Estimates for ideal, clean interfaces

crystal & functional & remark & work of separation [J/m^2] \\
\hline
Im-3m Fe(100) on P4/nmm LaCuOS(001) & surrogate r²SCAN+rVV10 & this method failed a lab check: work of separation & 2.25 \\
cubic SrMg(100) covered by cubic ThGe(100) & surrogate r²SCAN+rVV10 & - & 1.56 \\
rhombohedral Zr3O(0001) covered by hexagonal TaSi2(0001) & surrogate r²SCAN+rVV10 & - & 4.42 \\
cubic SnF3(110) covered by tetragonal RuO2(100) & surrogate r²SCAN+rVV10 & this method failed a lab check: work of separation & 1.22 \\
orthorhombic RuAs2(101) covered by cubic ScSe(100) & surrogate r²SCAN+rVV10 & this method failed a lab check: work of separation & 1.98 \\
tetragonal MgF2(101) covered by cubic YPt2(111) & surrogate r²SCAN+rVV10 & this method failed a lab check: work of separation & 1.3 \\
rhombohedral Ga2O3(01-12) covered by hexagonal Tc(10-11) & surrogate r²SCAN+rVV10 & this method failed a lab check: work of separation & 2.38 \\
TiO2(100) (P4_2/mnm) covered by orthorhombic RuGa2(010) & surrogate r²SCAN+rVV10 & - & 0.8 \\
Ibam V6Si5(010) on Cmc21 K2S3(010) & surrogate r²SCAN+rVV10 & this method failed a lab check: work of separation & 2.39 \\
cubic Ir(111) covered by cubic Ta(100) & surrogate r²SCAN+rVV10 & - & 5.85 \\
rhombohedral NaInS2(10-14) covered by tetragonal Ta2B(101) & surrogate r²SCAN+rVV10 & this method failed a lab check: work of separation & 2.26 \\
Sb(0001)/rock salt-type TaN(110) stack & surrogate r²SCAN+rVV10 & this method has passed no lab check, and failed one on pairs that react & 1.54 \\
trigonal Ag2BaS2(0001) covered by cubic TmTl(110) & surrogate r²SCAN+rVV10 & this method failed a lab check: work of separation & 1.52 \\
P63/mmc Be(10-11) on Pm-3m NbO(100) & surrogate r²SCAN+rVV10 & - & 3.57 \\
cubic IrAs3(100) covered by monoclinic CuAl(001) & surrogate r²SCAN+rVV10 & this method failed a lab check: work of separation & 2.07 \\
Cmcm CaAg(001) on Pm-3m Ca3PN(110) & surrogate r²SCAN+rVV10 & this method failed a lab check: work of separation & 1.02 \\
Ga(010)/YF3(111) stack & surrogate r²SCAN+rVV10 & this method failed a lab check: a work of adhesion's change between two substrates & 0.44 \\
cubic NaBr(100) covered by cubic Cr3Si(100) & surrogate r²SCAN+rVV10 & this method failed a lab check: work of separation & 0.65 \\
tetragonal Cu2ZnSiTe4(110) covered by tetragonal Sn(110) & surrogate r²SCAN+rVV10 & this method failed a lab check: work of separation & 0.73 \\
tetragonal BaCu2O2(100) covered by hexagonal Cr2AlC(0001) & surrogate r²SCAN+rVV10 & this method failed a lab check: work of separation & 1.87 \\
cubic Mg3P2(100) covered by cubic TbTe(100) & surrogate r²SCAN+rVV10 & this method failed a lab check: work of separation & 0.78 \\
hexagonal CuS(0001) covered by orthorhombic TiGe2(010) & surrogate r²SCAN+rVV10 & - & 1.23 \\
cubic NdPt2(100) covered by tetragonal TaAs(001) & surrogate r²SCAN+rVV10 & - & 3.7 \\
hexagonal Os(0001) covered by cubic LaNi2(110) & surrogate r²SCAN+rVV10 & - & 4 \\